Machine-learning estimates for possibly hypothetical materials (not simulated directly):

Hg9Bi2P3O16 [P21, no. 4] by ML-r2SCAN -> electron density of states mass 1.40 m_e
Au8Ga2Ge [C2/m, no. 12] by ML-r2SCAN -> colour CIELAB (L*) 88.5
TlSnVCl6 [P312, no. 149] by ML-r²SCAN+U+rVV10 -> elastic constant (C13) 13 GPa
Ba3Al2O6 [I4/mmm, no. 139] by ML-r2SCAN -> electron polaron mass 1.21 m_e